ZrAu₃Zn [C2/m]
functional: ML-r²SCAN
plasma frequency: 3.89 eV

BaLa₃B₄Pd₆Pt₁₀ [P2₁/m]
functional: ML-r²SCAN
plasma frequency: 2.89 eV

La₂Ni₄HgP₃ [P4̄m2]
functional: ML-r²SCAN
plasma frequency: 3.42 eV

CaSc₅GaSi₄Pt₃ [P3̄m1]
functional: ML-r²SCAN
plasma energy in r2SCAN: 2.68 eV

Pd₅AgAs [P4/mmm]
functional: ML-r²SCAN
plasma frequency: 5.13 eV

ZrNbSi₂ [Pmc2₁]
functional: ML-r²SCAN
plasma frequency: 3.66 eV

KPt₄Sb₂ [R3̄m]
functional: ML-r²SCAN
plasma frequency: 4.41 eV

La₅PtGa₂ [Pbam]
functional: ML-r²SCAN
plasma frequency: 1.96 eV

LaMoCa [C2/m]
functional: ML-r²SCAN
plasma frequency: 2.56 eV

YNi₂BaF₈ [P1̄]
functional: ML-r²SCAN+U
plasma frequency: 0.64 eV

Co₃GeSe₅ [P6₃cm]
functional: ML-r²SCAN
plasma frequency: 1.63 eV

Ca₃Ir [Pnma]
functional: ML-r²SCAN
plasma frequency: 2.45 eV

Mg₄NiP₂Pt [P4̄m2]
functional: ML-r²SCAN
plasma frequency: 3.64 eV

MgInGa2Ag5 [P6322]
functional: ML-r²SCAN
plasma frequency: 6.21 eV

ZrCoPtZn [F4̄3m]
functional: ML-r²SCAN
plasma frequency: 3.63 eV

Se₂MgSn [Pmmn]
functional: ML-r²SCAN
plasma frequency: 1.36 eV

SrFeRu₂Ga₄ [R3̄m]
functional: ML-r²SCAN
plasma frequency: 2.93 eV

Hf₃TaN₄ [Pm3̄m]
functional: ML-r²SCAN
plasma frequency: 9.13 eV

Zr₆Ni₆As₄C₇ [Cm]
functional: ML-r²SCAN
plasma frequency: 2.25 eV

HfCoIrAl [Cm]
functional: ML-r²SCAN
plasma frequency: 3.19 eV

GeRu₂O₅ [P1̄]
functional: ML-r²SCAN, from the Fermi surface
mean plasma frequency: 1.10 eV

Li₂Ga₂C₂N [Ama2]
functional: ML-r²SCAN
plasma frequency: 3.86 eV

BaIn2Sn [P21/m]
functional: ML-r²SCAN
plasma frequency: 2.90 eV

LaNiGa [P2₁/c]
functional: ML-r²SCAN
plasma frequency: 2.13 eV

YZn₄IrRh [P4₂/mnm]
functional: ML-r²SCAN
plasma frequency: 4.27 eV

BaSr₅B₆ [Cmmm]
functional: ML-r²SCAN
plasma frequency: 2.45 eV

Ir₂AuIn₄ [R3̄m]
functional: ML-r²SCAN
plasma frequency: 5.18 eV

YbLaBi [P63mc]
functional: ML-r²SCAN+rVV10
plasma frequency: 0.98 eV

Mg₇Cu [I4/mmm]
functional: ML-r²SCAN
plasma frequency: 7.10 eV

Ce₇USb₈Se₈ [Pnma]
functional: ML-r²SCAN+rVV10
plasma frequency: 1.97 eV

SCu₃ [P4/mmm]
functional: ML-r²SCAN
plasma frequency: 4.15 eV

Al₂Rh₂Ga₅ [R3̄m]
functional: ML-r²SCAN
plasma frequency: 4.96 eV